## YLu2Ti4Sn3N3 [P1]
ML-r²SCAN results
ε_2 at 0.75 eV excluding the intraband (Drude) term: 35.6

## La₂WO₃(SeO₃)₃ [P1̄]
ML-r²SCAN results
bandgap (r2SCAN, SOC not included): 3.83 eV